Output of a DFT surrogate:

Cu15TaNb4S20 (P-4), Mg on Nb's site by an ML model of the study of a defect (r2SCAN, against HSE06's band edges, with one trapped carrier's self-interaction removed) (remark: further charges may be stable) -> defect formation energy at mid-gap under the most favorable growth conditions 1.71 eV
BiCrS (P213), S vacancy, in the growth that favours it most by ML-r2SCAN with HSE06 band edges (remark: further charges may be stable) -> midgap formation energy 1.60 eV
Na4TaNb3O12 (R3), cobalt replacing tantalum, at the allowed chemical potentials that minimize its formation energy by ML-r2SCAN with HSE06 band edges (remark: further charges may be stable) -> midgap formation energy 1.38 eV
Al4SbAs3 (P-43m), carbon replacing arsenic, at the allowed chemical potentials that minimize its formation energy by ML-r2SCAN+rVV10 with HSE06 band edges (remark: further charges may be stable) -> midgap formation energy 1.35 eV